Properties predicted by machine learning for known or invented materials

Calculations on the (Si_Nb + Nb_Si) defect complex in Nb4MnSi (space group #124) (charge: 0) with ML-r2SCAN meta-GGA yield an energy to exchange two nearby atoms of 1.97 eV.

With ML-r2SCAN+rVV10, we obtain for As and Te on each other's sites in As4Te3S3 (space group Cm) (charge: 0) an energy to exchange two nearby atoms of 0.42 eV.

Calculations on the (Br_O + O_Br) defect complex in Hf14H13Br5OZn (space group #1) (charge: 0) with ML-r2SCAN+rVV10 yield an energy to exchange two nearby atoms of 2.66 eV.

With ML-r2SCAN+rVV10, we obtain for As and B on each other's sites in BAsO4 (space group P21/m) (charge: 0) an energy to exchange two nearby atoms of 3.23 eV.